Machine-learning estimates for known or invented materials (not first-principles results)

| Crystal | Symmetry | Functional | Result |
|---|---|---|---|
| barium lead vanadium oxide BaPbV2O7 | P212121 | ML-r2SCAN+rVV10, without spin-orbit coupling, averaged at 300 K, over all directions | mean hole mass 6 mₑ |
| Ge1 Li8 O6 | P63cm | ML-r2SCAN | hole mass 7 m_e |